Estimated by a model fitted to DFT

Within ML-estimated r²SCAN+rVV10, SrN<sub>6</sub>(011) with a Ni<sub>3</sub>Sn<sub>4</sub>(001) overlayer (remark: this method failed a lab check: work of separation) is found to have a W<sub>sep</sub> of 0.58 J m-2.
the Re(0001)/C(0001) (graphite structure) interface was studied in ML-estimated r²SCAN+rVV10 (remark: this method failed its lab check), where its W<sub>sep</sub> equals 0.71 J m-2.